Estimated by a model fitted to DFT

With ML-r²SCAN+rVV10, we obtain for a β-Ta2N(0001)/cubic Ge(111) junction (remark: this method failed a lab check: work of separation) a W_sep of 3.35 J m-2. With ML-r²SCAN+rVV10, we obtain for a D8m W5Si3(100)/orthorhombic LiC(101) junction (remark: this method failed a lab check: work of separation) a W_sep of 1.46 J m-2. Calculations on the LaScO3(100) (orthorhombic perovskite type)/Sr(111) interface with ML-r²SCAN+rVV10 (remark: this method failed a lab check: a work of adhesion's change between two substrates) yield a W_sep of 0.84 J m-2. With ML-r²SCAN+rVV10, we obtain for a cubic BaSe(100)/trigonal SiO2(10-11) junction a W_sep of 1.47 J m-2. Calculations on a monoclinic Ta2Se3(10-1)/hexagonal Be(0001) junction with ML-r²SCAN+rVV10 yield a W_sep of 0.41 J m-2. With ML-r²SCAN+rVV10, we obtain for a trigonal Pd3P2S8(0001)/trigonal Te(10-10) junction a W_sep of 0.15 J m-2. With ML-r²SCAN+rVV10, we obtain for an orthorhombic Na2PtO2(001)/SiC(100) [F-43m] junction a W_sep of 1.56 J m-2. With ML-r²SCAN+rVV10, we obtain for a face-centered cubic Au(110)/hexagonal Sr(0001) junction a W_sep of 2.63 J m-2. With ML-r²SCAN+rVV10, we obtain for a tetragonal ThOTe(001)/cubic Co3O4(100) junction a W_sep of 1.8 J m-2. Calculations on a trigonal CaZn2As2(10-11)/cubic NaBr(100) junction with ML-r²SCAN+rVV10 yield a W_sep of 0.39 J m-2. Calculations on a trigonal GaAsO4(0001)/trigonal SrMg2N2(0001) junction with ML-r²SCAN+rVV10 yield a W_sep of 1.94 J m-2. With ML-r²SCAN+rVV10, we obtain for a CrSi2-type TaGe2(10-10)/tetragonal ZnCN2(110) junction (remark: this method failed a lab check: work of separation) a W_sep of 1.29 J m-2. Calculations on I4/mmm Ba2ZrO4(001) on Fm-3m NaI(100) with ML-r²SCAN+rVV10 yield a W_sep of 0.3 J m-2. Calculations on a tetragonal WB(001)/monoclinic Ti8Se3(20-1) junction with ML-r²SCAN+rVV10 yield a W_sep of 4.64 J m-2. With ML-r²SCAN+rVV10, we obtain for a cubic SrF2(111)/trigonal HfSe2(0001) junction a W_sep of 0.24 J m-2. With ML-r²SCAN+rVV10, we obtain for an orthorhombic Nb3B4(001)/trigonal Co2AlSi2(0001) junction a W_sep of 4.35 J m-2. With ML-r²SCAN+rVV10, we obtain for a face-centered cubic Ag(100)/tetragonal XeF2(101) junction (remark: this method failed a lab check: work of separation) a W_sep of 1.89 J m-2. With ML-r²SCAN+rVV10, we obtain for a cubic BeSe(111)A/rhombohedral InSe(0001) junction a W_sep of 0.26 J m-2. With ML-r²SCAN+rVV10, we obtain for a cubic ZnTe(111)B/cubic AlSb(111)B junction a W_sep of 0.82 J m-2. With ML-r²SCAN+rVV10, we obtain for a tetragonal TaRu(110)/hexagonal CdS(10-10) junction (remark: this method failed a lab check: work of separation) a W_sep of 2 J m-2. With ML-r²SCAN+rVV10, we obtain for Pm-3m NbIr3(100) on P6/mmm YB2(11-20) a W_sep of 4.39 J m-2. With ML-r²SCAN+rVV10, we obtain for Pm-3m HoHg(100) on Pnma TiSi(001) a W_sep of 2.73 J m-2. Calculations on a cubic Laves phase PrMg2(110)/orthorhombic LaYO3(100) junction with ML-r²SCAN+rVV10 (remark: this method failed a lab check: work of separation) yield a W_sep of 1.59 J m-2. Calculations on a body-centered cubic Nb(110)/anosovite-type Ta3N5(001) junction with ML-r²SCAN+rVV10 (remark: this method failed a lab check: work of separation) yield a W_sep of 3.67 J m-2.